Ni3PtGe4 (Pm); ML-r²SCAN; Drude plasma frequency: 4.6 eV
PaMn2V2MoO3 (Pmn21); ML-r²SCAN; Drude plasma frequency: 1.9 eV
MgYPtGa (F-43m); ML-r²SCAN; Drude plasma frequency: 5.7 eV
Y5RhIr4 (P4/mmm); ML-r²SCAN, from the Fermi surface; ⟨ωp⟩: 3.9 eV
Y2Pt2Ge (P4/mbm); ML-r²SCAN; Drude plasma frequency: 4.6 eV
Pd2RuNi3Si4 (P-4m2); ML-r²SCAN; Drude plasma frequency: 4.1 eV
La4PtW3 (Pmm2); ML-r²SCAN; Drude plasma frequency: 2.9 eV
AgCuPd2F8 (P-1); ML-r²SCAN; Drude plasma frequency: 0.9 eV
K2LaTl3Sn3 (P63/mmc); ML-r²SCAN+rVV10, from the Fermi surface; ⟨ωp⟩: 1.9 eV
Ba3Mn2ScO9 (P63/mmc); ML-r²SCAN+U; Drude plasma frequency: 0.8 eV
CaSc2Pt2 (I4/mmm); ML-r²SCAN; Drude plasma frequency: 3.3 eV
CdNbO3 (Cmcm); ML-r²SCAN; Drude plasma frequency: 2.9 eV